Rough figures, taken from calculations and perturbed at random.

We consider the SiGe (43.75% Ge)/Si heterojunction (substrate: Si₀.₇₅Ge₀.₂₅(001)), for which the approximate HSE06+SOC valence band offset ΔE_v (positive if lower in Si) is about 0.38 eV.
The short answer is that the approximate HSE06+SOC valence band offset ΔE_v (positive if lower in Zn₀.₆₂₅Mg₀.₃₇₅Se₀.₈₁₂₅Te₀.₁₈₇₅) for MgSe/Zn0.625Mg0.375Se0.8125Te0.1875 on InP(001) is about -1.04 eV.
Note that the approximate HSE06+SOC valence band offset ΔE_v (positive if lower in CdTe) for the ZnCdTe (25% Zn)/CdTe heterojunction (substrate: Hg₀.₄₃₇₅Mg₀.₅₆₂₅Te(110)) is 0.0 eV.
For the valence band offset ΔE_v (positive if lower in In₀.₆₂₅Al₀.₃₇₅As) for the In₀.₇₅Ga₀.₂₅As₀.₈₁₂₅Sb₀.₁₈₇₅/InAlAs (62.5% In) heterojunction (substrate: InP(001)), the approximate HSE06+SOC value is 0.4 eV.
Checked the approximate HSE06+SOC valence band offset ΔE_v (positive if lower in Al₀.₂₅Ga₀.₇₅As) for AlAs0.9375P0.0625/Al0.25Ga0.75As on Al0.25Ga0.75As(001) and got -0.64 eV.
Going by approximate HSE06+SOC, the valence band offset ΔE_v (positive if lower in In₀.₁₈₇₅Ga₀.₈₁₂₅As₀.₃₁₂₅P₀.₃₇₅Sb₀.₃₁₂₅) for the GaAs/In₀.₁₈₇₅Ga₀.₈₁₂₅As₀.₃₁₂₅P₀.₃₇₅Sb₀.₃₁₂₅ heterojunction (substrate: GaAs(001)) should be -0.41 eV.
Estimated valence band offset ΔE_v (positive if lower in AlP₀.₆₈₇₅Sb₀.₃₁₂₅) for MgS/AlP0.6875Sb0.3125 on GaAs(110) (approximate HSE06+SOC): about -2.55 eV.
Method: approximate HSE06+SOC; property: valence band offset ΔE_v (positive if lower in In₀.₄₃₇₅Ga₀.₅₆₂₅As); structure: the GaAsSb (43.75% Sb)/InGaAs (43.75% In) heterojunction (substrate: In₀.₄₃₇₅Ga₀.₅₆₂₅As(001)); value: 0.38 eV.
We consider the In₀.₉₃₇₅Al₀.₀₆₂₅As₀.₉₃₇₅Sb₀.₀₆₂₅/In₀.₆₈₇₅Al₀.₁₈₇₅Ga₀.₁₂₅As heterojunction (substrate: InP(110)), for which the approximate HSE06+SOC valence band offset ΔE_v (positive if lower in In₀.₆₈₇₅Al₀.₁₈₇₅Ga₀.₁₂₅As) is 0.23 eV.
